Machine-learning estimates, not calculations

When a vacancy of Se next to interstitial Na in 2H-WSe2 [P63/mmc] is calculated with ML-estimated HSE06, the fixed-charge binding energy (q = +1) is 0.34 eV. We ran ML-HSE06 on Se on O's site next to interstitial O in A-La2O3 and found that its pair binding energy (Se_O(0) + O_i(0) → Se_O–O_i(0)) is 0.87 eV. We ran ML-estimated HSE06 on a nearest-neighbor pair of a Li interstitial and substitutional O on the C sublattice in 4H-SiC and found that its binding energy with the Fermi level at the conduction band's bottom is 1.39 eV. We ran ML-estimated HSE06 on the In_Zn substitutional defect and substitutional Se on the O site side by side in wurtzite ZnO and found that its charge-conserving binding energy for In_Zn(+1) + Se_O(0) → In_Zn–Se_O(+1) is -0.08 eV. We ran ML-estimated HSE06 on Fe in place of one Al atom paired with Hf substituting for Al in sapphire (Al2O3) and found that its E_B (neutral) is 3.53 eV. We ran estimated HSE06 on Se on the O sublattice and interstitial Li side by side in m-ZrO2 and found that its binding energy of the complex formed via Se_O(0) + Li_i(+1) → Se_O–Li_i(+1) is 0.21 eV. When the nearest-neighbour pair of an interstitial Na atom and one H atom in an interstitial position in HfZrO4 [Pc] (an ordered alloy) is calculated with ML-estimated HSE06, the binding energy (positive if they attract) (Fermi level at mid-gap) is -0.08 eV. When Hf substituting for Zn paired with Na substituting for Zn in zinc-blende ZnSe is calculated with ML-estimated HSE06, the binding energy (positive if they attract) (Fermi level at mid-gap) is 0.78 eV. When a B atom occupying a C site next to interstitial Na in diamond is calculated with surrogate HSE06, the defect-pair binding energy for B_C(-1) + Na_i(+1) → B_C–Na_i(0) is 1.25 eV. When phosphorus substituting for nitrogen beside boron on the nitrogen site in hexagonal BN is calculated with ML-predicted HSE06, the binding energy (positive if they attract) (Fermi level at the conduction band's bottom) is 0.54 eV. When a Hf_Sn substitution next to a Mg atom occupying a Sn site in rutile SnO2 [P42/mnm] is calculated with ML-HSE06, the binding energy (attraction positive) for Hf_Sn(0) + Mg_Sn(-1) → Hf_Sn–Mg_Sn(-1) is 0.45 eV. When the nearest-neighbour configuration of Al occupying one Si site and Na occupying one Si site in β-Si3N4 [P63/m] is calculated with surrogate HSE06, the binding energy with pair and constituents neutral is 0.88 eV. When the Hf monovacancy with Be on the Si sublattice as its nearest neighbour in hafnon, HfSiO4 is calculated with ML-predicted HSE06, the energy gain upon Be_Si(0) + v_Hf(+1) → Be_Si–v_Hf(+1) is 1.66 eV. We ran ML-HSE06 on a single Sc atom replacing Hf paired with N on the O sublattice at nearest-neighbour distance in monoclinic HfO2 and found that its binding energy of the pair in charge state +2 is 1.29 eV. We ran estimated HSE06 on the first-neighbour pair formed by the K interstitial and one C atom in place of a host As atom in cubic BAs and found that its binding energy in the neutral charge state is 2.53 eV. We ran ML-estimated HSE06 on Cl on S's site next to Zn on W's site in tungstenite (WS2) [P63/mmc] and found that its charge-neutral pair binding energy is 2.17 eV. When C on Si's site next to Cl on Si's site in silicon is calculated with surrogate HSE06, the binding energy of the neutral pair is 1.24 eV. We ran ML-predicted HSE06 on Ag on the Ga sublattice with the O vacancy as its nearest neighbour in β-Ga2O3 [C2/m] and found that its stabilization energy of the pair in Ag_Ga(-2) + v_O(0) → Ag_Ga–v_O(-2) is 1.08 eV. When one S atom in place of a host P atom next to an extra Cu atom between lattice sites in zinc-blende InP is calculated with ML-estimated HSE06, the binding energy of the +2 complex is -0.37 eV. We ran estimated HSE06 on the P_Si-Li_i complex in zinc-blende SiGe [F-43m] (an ordered alloy) and found that its charge-neutral pair binding energy is 0.15 eV. We ran ML-estimated HSE06 on the nearest-neighbour pair of Mg on the Al sublattice and the Mn-on-Al substitution in wurtzite AlN and found that its pair binding energy at total charge -2 is -0.56 eV. We ran estimated HSE06 on Ti on Y's site next to interstitial vanadium (V, which isn't a vacancy) in cubic Y2O3 [Ia-3] and found that its binding energy (positive if they attract) (Ti_Y(-1) + vanadium_i(-1) → Ti_Y–vanadium_i(-2)) is 0.74 eV. When the P_Cu-Si_Cu complex in cuprite Cu2O is calculated with surrogate HSE06, the binding energy in the neutral charge state is 0.39 eV. We ran surrogate HSE06 on the Al_Si-Ni_i pair in sinoite (Si2N2O) and found that its pair binding energy at total charge 0 is 1.15 eV. When a single Na interstitial and B at a site normally held by Ga side by side in zinc-blende GaP [F-43m] is calculated with estimated HSE06, the binding energy, neutral complex from neutral partners is -0.02 eV. When Ag on Al's site next to a vacancy of As in zinc-blende AlAs [F-43m] is calculated with surrogate HSE06, the fixed-charge binding energy for Ag_Al(-2) + v_As(+1) → Ag_Al–v_As(-1) is 2.05 eV. We ran ML-predicted HSE06 on Ca at a site normally held by Si next to a single S atom replacing O in α-quartz SiO2 and found that its complex binding energy with E_F at mid-gap is 1.32 eV. We ran surrogate HSE06 on the nearest-neighbour configuration of the Ga-on-Ti substitution and one Hf atom in place of a host Ti atom in anatase TiO2 and found that its binding energy (attraction positive) for Ga_Ti(-1) + Hf_Ti(0) → Ga_Ti–Hf_Ti(-1) is 0 eV. When As occupying one S site with substitutional N on the S site as its nearest neighbour in zinc-blende ZnS is calculated with estimated HSE06, the binding energy (positive if they attract) (As_S(0) + N_S(-1) → As_S–N_S(-1)) is 0.27 eV. We ran ML-estimated HSE06 on P on Ge's site next to Te on Ge's site in alpha-Ge and found that its binding energy associated with P_Ge(+1) + Te_Ge(+2) + 2 e⁻ → P_Ge–Te_Ge(+1) is 0.33 eV. We ran ML-HSE06 on F replacing a N atom paired with a vacant N site in wurtzite GaN and found that its binding energy for all-neutral constituents is 0.84 eV. When Be on In's site next to a vacancy of In in InGaZnO4 [P2/m] (an ordered alloy) is calculated with estimated HSE06, the binding energy (positive if they attract) (between neutral defects) is 1.04 eV.